Estimates from a network trained on simulations (not calculations).

Crystal & Space group & Case & Functional & Remark & Result \\
\hline
β-W & - & isolated Hf solute atom & ML-DFT (r2SCAN) & - & E_sol relative to the pure solute element 0.24 eV \\
TiNi2Ag & Pmmn, No. 59 & - & ML-DFT (r2SCAN) & - & electron-phonon resistivity at 300 K 16.1 uOhm cm \\
ZrRu2 on top of GaAs(100) & - & - & ML-r2SCAN with HSE06 band edges & this method failed a lab check & electron injection barrier 0.52 eV \\
Sr5Si2N6 & C2/c, No. 15 & point defect Co_Sr & ML-DD-RSH-CAM & further charges may be stable & E(0/−1) - E_VBM 2.60 eV \\